Properties predicted by machine learning for possibly hypothetical materials (not first-principles results):

crystal	functional	remark	unrelaxed work of separation [J/m²]
crystalline HfOsC2/a-HfO2 interface, with 2 interfacial O atoms per nm²	ML-DFT (r2SCAN)	a learned potential made the glass	3.5
Zr3Hf/a-HfSiO4 interface	ML-DFT (r2SCAN)	a learned potential made the glass	2.9
Ag3Fe on amorphous ZrO2	ML-DFT (r2SCAN)	a learned potential made the glass	0.6
Mo3Ir/a-HfO2 interface	ML-DFT (r2SCAN)	a learned potential made the glass	2.9
crystalline NbTaN2/a-SiO2 interface	ML-DFT (r2SCAN)	a learned potential made the glass	0.5
Al3N/a-HfO2 interface	ML-DFT (r2SCAN)	a learned potential made the glass	2.2
largely disordered Ni3W on amorphous HfO2	ML-DFT (r2SCAN)	a learned potential made the glass	2.5
AuZn/a-ZrO2 interface	ML-DFT (r2SCAN)	a learned potential made the glass	1.0
crystalline CPd/a-HfSiO4 interface	ML-DFT (r2SCAN)	a learned potential made the glass	0.9
AlCa/a-SiO2 interface	ML-DFT (r2SCAN)	a learned potential made the glass	2.2
ScY/a-ZrO2 interface	ML-DFT (r2SCAN)	a learned potential made the glass	5.0
IrZn on amorphous HfSiO4	ML-DFT (r2SCAN)	a learned potential made the glass	0.8
CdGa/a-ZrO2 interface	ML-DFT (r2SCAN)	a learned potential made the glass	0.6
crystalline Nb3ZrN4/a-ZrO2 interface	ML-DFT (r2SCAN)	a learned potential made the glass	2.3
OsCr on amorphous ZrO2	ML-DFT (r2SCAN)	a learned potential made the glass	3.0
crystalline Hf3TiN4/a-ZrO2 interface, with 7 interfacial O atoms per nm²	ML-DFT (r2SCAN)	a learned potential made the glass	5.4